Machine-learning estimates, not calculations

Compound; Space group; System; Method; Result
GeO2; -; interstitial In atom, q = +3, rutile; ML-estimated r2SCAN; migration barrier 0.57 eV
GaAs; -; Ta interstitial in charge state +3, zinc-blende; surrogate r2SCAN; migration energy 1.65 eV
zinc-blende ZnSe; -; interstitial Pt atom in the +2 charge state; ML-predicted r2SCAN; migration barrier 0.67 eV
SiC; -; In substituting C and migrating via a C vacancy in the 0 charge state, 3C; ML-estimated r2SCAN; migration barrier 5.79 eV
Ge; Fd-3m; +2 state of Pd atom at an interstitial site, diamond-cubic; ML-predicted r2SCAN; migration energy 0.39 eV
α-Al2O3; -; +2 state of Si(i); ML-HSE06; activation energy for migration 2.62 eV
CdTe; F-43m; W migration by the interstitial mechanism, zinc-blende, charge +4; ML-predicted r2SCAN; long-range migration barrier 1.32 eV
ZnTe; F-43m; P(i) in charge state -1, zinc-blende; ML-predicted r2SCAN; migration energy 0.67 eV
zinc-blende BAs; -; interstitial Ru atom with charge +4; ML-estimated r2SCAN; long-range migration barrier 2.79 eV
AlAs; F-43m; Lu_Al-V_Al pair with charge -3, zinc-blende; surrogate r2SCAN; rate-limiting migration barrier 2.17 eV
anatase TiO2; -; interstitial Co atoms in charge state +2; ML-estimated r2SCAN; migration energy 0.79 eV
BeO; -; Cu on interstitial sites [+2], wurtzite; ML-predicted r2SCAN; migration barrier 1.16 eV
Ir; Fm-3m; vacancy-assisted Li on Ir sites (with V_Ir), fcc; ML-estimated r2SCAN; diffusion barrier 2.1 eV
Si3N4; P63/m; interstitial Zn in charge state +2, β-phase; ML-r2SCAN; energy barrier for diffusion (excluding formation) 0.03 eV
Ta; -; Ga on the Ta site paired with a Ta vacancy, bcc; ML-predicted r2SCAN; migration enthalpy 0.94 eV
zircon, ZrSiO4; -; +2 state of Pd(i); ML-estimated HSE06; activation energy for migration 0.84 eV
monoclinic HfO2; -; B(Hf) diffusing via V(Hf) in the -5 charge state; ML-predicted HSE06; migration barrier 2.22 eV
rhombohedral YOF; -; Pd on interstitial sites in the 0 charge state; ML-estimated r2SCAN; migration energy 1.24 eV
C; Fd-3m; chromium migration by the vacancy mechanism, diamond-cubic, on C's site, paired with a vacancy of C, charge -1; ML-predicted HSE06; migration barrier 7.89 eV
LiTaO3; R3c; migration of interstitial Ru, rhombohedral, charge +2; ML-r2SCAN; migration energy 2.61 eV
CoSi2; Fm-3m; Sn migration by the vacancy mechanism, fluorite-type, on Si's site, paired with a vacancy of Si; surrogate r2SCAN; migration barrier 2.13 eV
Hf0.5Zr0.5O2 in hafnia's polar orthorhombic form, with Hf and Zr in alternate (001) planes; -; Cr(i) in the 0 charge state; surrogate r2SCAN; kinetic barrier to long-range diffusion 1.87 eV
WS2; P63/mmc; Hf(i) with charge 0, bulk 2H; ML-estimated r2SCAN; hopping barrier for long-range diffusion 1.51 eV
GaSb; -; Si on interstitial sites in the -2 charge state, zinc-blende; ML-estimated r2SCAN; hopping barrier for long-range diffusion 0.9 eV